According to ML-r2SCAN with HSE06's shift, amorphous Si87Ba13 oxynitride with 22% N (remark: a learned potential made the glass; this method failed a lab check) has an estimated Eg (Tauc) of 5.49 eV.
According to ML-r2SCAN with HSE06's shift, a-Si₂₀.₂Sr₁₁.₄Y₉.₆La₂.₆O₂₈.₁N₂₈.₁ (remark: a learned potential made the glass; this method failed a lab check) has an estimated Eg (Tauc) of 3.92 eV.
According to ML-r2SCAN with HSE06's shift, amorphous Ta79Ga18Si3 oxide (remark: a learned potential made the glass; this method failed a lab check) has an estimated Eg (Tauc) of 4.75 eV.
At the ML-r2SCAN with HSE06's shift level, a-Ti-Ta-Lu-O (cation ratio Ti:Ta:Lu = 57:31:12) (remark: a learned potential made the glass; this method failed a lab check) shows an estimated Eg (Tauc) of 4.21 eV.
At the ML-r2SCAN with HSE06's shift level, a-W-Ti-B-Hf-O (cation ratio W:Ti:B:Hf = 66:19:8:7) (remark: a learned potential made the glass; this method failed a lab check) shows an estimated Eg (Tauc) of 4.07 eV.
At the ML-r2SCAN with HSE06's shift level, amorphous W-doped TiO₂ (18 cation % W) (remark: a learned potential made the glass; this method failed a lab check) shows an estimated Eg (Tauc) of 3.96 eV.
According to ML-r2SCAN with HSE06's shift, a-(Zr₀.₉₄Ge₀.₀₆)O₂ (remark: a learned potential made the glass; this method failed a lab check) has an estimated Eg (Tauc) of 5.07 eV.
At the ML-r2SCAN with HSE06's shift level, a-B-Si-Ge-O (cation ratio B:Si:Ge = 54:29:17) (remark: a learned potential made the glass; this method failed a lab check) shows an estimated Eg (Tauc) of 6.51 eV.
According to ML-r2SCAN with HSE06's shift, a-Hf-La-Sr-Nb-O (cation ratio Hf:La:Sr:Nb = 41:38:18:3) (remark: a learned potential made the glass; this method failed a lab check) has an estimated Eg (Tauc) of 5.05 eV.
According to ML-r2SCAN with HSE06's shift, amorphous S53Ti47 oxynitride with 20% N (remark: a learned potential made the glass; this method failed a lab check) has an estimated Eg (Tauc) of 3.43 eV.
At the ML-r2SCAN with HSE06's shift level, amorphous Sb36Si12Ge6Te46 (remark: a learned potential made the glass; this method failed a lab check) shows an estimated Eg (Tauc) of 0.63 eV.
At the ML-r2SCAN with HSE06's shift level, a-Si-Y-Li-O (cation ratio Si:Y:Li = 42:40:18) (remark: a learned potential made the glass; this method failed a lab check) shows an estimated Eg (Tauc) of 6.28 eV.